formula	space group	system	method	result
SrMg2Cu9	P63/mcm	-	ML-r²SCAN	resistivity times mean free path along best axis 10.1 ×10⁻¹⁶ Ω m²
Na2V4O11	C2/m	-	ML-r²SCAN	Debye temperature of the mean phonon frequency 743 K
Sb2O2(TeO3)	Cc	-	ML-r2SCAN+rVV10 and r2SCAN	largest thickness coupling k2 22.32 %
AgZnGa	P3m1	-	ML-r²SCAN	colour CIELAB (L*) 92.0
Na4ZnCu3F12	P21	-	ML-r2SCAN shifted to the HSE06 gap	direct absorption at 589 nm 0.0 per μm
Zr5CoSb2	I4/mcm	-	ML-r²SCAN	transverse sound speed 2.64 km/s
Sc3CuS	Pnma	-	ML-r²SCAN	absorption of a small sphere in water (700 to 1350 nm) 6.78 μm²/μm³
Zr3Co15Ni9B14	I4/mmm	-	ML-r²SCAN	colour CIELAB (L*) 78.5
BaLa14Y	Amm2	-	ML-r²SCAN	mean interband ε2 from 800 to 2500 nm 57.2
tetragonal Ca2ZnN2(001)/tetragonal ZnP2(001) heterojunction	-	-	ML-r2SCAN+rVV10 with HSE06 band edges	conduction offset (film less substrate) 0.10 eV
K3MoO3(AsO4)	C2/m	at 300 K	ML-r²SCAN	median lifetime (heat carriers) 2.36 ps
Ag2GaBO4	I-4	at 300 K	ML-r²SCAN	median free path (heat carriers) 4.2 nm
MnFeF6	P1	-	ML-r2SCAN+U	Curie Weiss temperature -264 K
Cs2Au2SO	P-1	-	ML-r2SCAN+rVV10	mean phonon frequency 151 cm-1
Hg2Cd3Te5	I-4m2	-	ML-r2SCAN+rVV10 and r2SCAN	largest longitudinal e 0.09 C/m²
Ca8Ag2Bi	C2/m	-	ML-r²SCAN	volume 34.2 Å³ per atom